amorphous S47P53 by ML-r2SCAN+rVV10 (remark: a learned potential made the glass) => mass density ρm 2.23 g cm⁻³
interface of KNbO3 with SrxPb1−xTiO3 (x = 0.5), strained to LaAlO3 (001) by an ML model of a dielectric-dependent hybrid with spin–orbit coupling (remark: this method failed a lab check) => barrier height for electrons going from the first layer to the second layer 0.73 eV
crystalline Ta3Al on an Al2O3 substrate, with 7 O/nm² at the interface by ML-r2SCAN meta-GGA (remark: a learned potential made the glass; this method failed a lab check) => gate electrode EWF 3.91 eV
hexagonal C(0001)/hexagonal GaN(0001)A interface by ML-r2SCAN+rVV10 with HSE06 band edges (remark: this method failed a lab check) => electron barrier height 0.10 eV
interface of CdSe1−xTex (x = 0.625) with CdxMg1−xTe (x = 0.9375), strained to Cd0.8125Mg0.1875Te (001) by ML-HSE06 with spin–orbit coupling (remark: this method failed a lab check) => barrier height for electrons going from the first layer to the second layer 0.37 eV
interface of GaSb with InxAl1−xAs (x = 0.0625), strained to GaAs (001) by ML-HSE06 with spin–orbit coupling (remark: this method failed a lab check) => barrier height for holes going from the first layer to the second layer 1.67 eV
SrPbS2 in P4/nmm by ML-r2SCAN, quasi-harmonic to first order => mean linear thermal expansion coefficient at room temperature from r2SCAN 17.3 10⁻⁶/K
TaB(010)/AlInN2(010) [wurtzite (10-10)] interface by ML-r2SCAN+rVV10 with HSE06 band edges (remark: this method failed a lab check) => electron barrier height 0.34 eV
monolayer GaSe on RhTe2 by ML-r2SCAN+rVV10 => unrelaxed work of separation W_sep 0.26 J/m²
Ti2GaN MAX phase (0001) surface by an ML model of the study of adsorption in HSE06+D4 (starting from r2SCAN's structures) => E_ads(N) from HSE06+D4 -3.17 eV
interface of CaTiO3 with SrSnO3, strained to KTaO3 (001) by an ML model of a dielectric-dependent hybrid with spin–orbit coupling (remark: this method failed a lab check) => barrier height for electrons going from the first layer to the second layer 0.03 eV
ZnSbAsO4 in Pbam by ML-r2SCAN+rVV10 => estimated bandgap energy 3.32 eV